Predictions of a model fitted to DFT for possibly hypothetical materials (not first-principles results).

ML-r²SCAN gives MgKRbH4 (Cmcm) a bulk modulus of 22.1 GPa. ML-r²SCAN+rVV10 with HSE06 band edges predicts that a film of Pt(001) on orthorhombic perovskite-type LaGaO3(010) has an electron barrier height of 3.30 eV. an ML model of a dielectric-dependent hybrid with spin–orbit coupling predicts that the β-AlGaO3/β-(AlxGa1−x)2O3 (x = 0.75) heterojunction (substrate: β-Ga2O3(010)) (remark: this method failed a lab check) has a conduction-band edge of β-Al1.5Ga0.5O3 above that of β-AlGaO3 of 0.38 eV. ML-r²SCAN and r²SCAN+rVV10 gives SrS2 (Fd-3m) a static εr of 7.6. ML-r²SCAN predicts that GaP(001) with a TaGe2 overlayer has a specific interface energy γi of 1.18 J/m2. ML-r²SCAN+rVV10 predicts that non-crystalline (SnO2)0.66(ZnO)0.23(SiO2)0.11 (remark: a learned potential made the glass) has an elastic modulus of 114 GPa. ML-r²SCAN+rVV10 with HSE06 band edges predicts that a TaN(10-10) (P-62m)/Ga2O3(100) (C2/m) Schottky contact (remark: this method failed a lab check) has an electron barrier height of 0.03 eV. ML-r²SCAN+rVV10 with HSE06 band edges predicts that the CuZn(110)/PdS2 monolayer junction (remark: this method failed a lab check) has an electron barrier height of 0.60 eV.